README: all listed values are machine-learned estimates of what the stated method would give and should not be cited as calculations or measurements. Some random noise has been added.

As for In(101) on BaF2(111) (fluorite structure) with S at a dose of 9.1e14 cm^-2 trapped beneath the film (remark: not checked against measurements), the interfacial work of separation with ML-estimated r2SCAN comes out at 0.17 J/m².
Within the ML-estimated r2SCAN approximation, the work of separation for a film of Fe(110) on Al-ended LiAlO2(101) (γ-LiAlO2 structure) with 7.2 atoms of N per square nanometre at the interface (remark: not checked against measurements) takes the value 1.1 J/m2.
In this work, the work of separation (relaxed, with the impurity staying on whichever surface gives the lower energy) for Tl(0001) deposited over 1/4 ML of C on Al-ended aluminium diboride-type AlB2(0001) (remark: not checked against measurements) at the ML-estimated r2SCAN level is about 0.9 J/m².
For the interfacial work of separation (both surfaces relaxed, impurity retained by the one that binds it more strongly) for the Sn(100)/orthorhombic perovskite-type LaGaO3(120) interface after the addition of 1.1e15 atoms/cm² of N (remark: not checked against measurements), the ML-estimated r2SCAN value is 0.0 J/m².
The ML-estimated r2SCAN value of the relaxed separation energy per unit area for NiAl(110) on NiSi2(110) (fluorite structure) with B at a coverage of 0.39 ML between them (remark: not checked against measurements) is 2.2 J/m².
Based on ML-estimated r2SCAN, the relaxed film-substrate work of separation for the Rh(001)-on-In2O3(110) (bixbyite structure) interface carrying 3/4 ML of N (remark: not checked against measurements) is estimated at 0.3 J/m2.
Within the ML-estimated r2SCAN approximation, the relaxed separation work (lower of the values for leaving the impurity on the film or on the substrate) for a layer of Ni(111) on a substrate of wurtzite-type AlN(10-10) with a sheet density of 7.3e14 Al atoms per cm² sandwiched between them (remark: not checked against measurements) takes the value about 2.33 J/m2.
For CuAu(101) bonded to LiF(001) (rock salt structure) with an amount of S equivalent to 0.58 ML in between (remark: not checked against measurements), the relaxed work of adhesion at the ML-estimated r2SCAN level of theory is 0.1 J/m².
Going by ML-estimated r2SCAN, the relaxed interfacial work of separation for the TiN(001)-on-Ta-ended 211 MAX-type Ta2AlC(0001) interface carrying 1.0e15 atoms/cm² of H (remark: not checked against measurements) should be 0.5 J/m².
System: the Pt(111)/lithium niobate-type LiNbO3(11-20) stack with 1.3e15 Ti atoms per square centimetre between the layers (remark: not checked against measurements); functional: ML-estimated r2SCAN; interfacial work of separation: about 2.83 J/m2.
Entry for the Os(0001)/Pd2Si(11-21) (Fe2P structure) boundary decorated with Cl at 0.50 monolayer coverage (remark: not checked against measurements): ML-estimated r2SCAN interfacial work of separation (both surfaces relaxed, impurity retained by the one that binds it more strongly) = about 0.18 J/m².
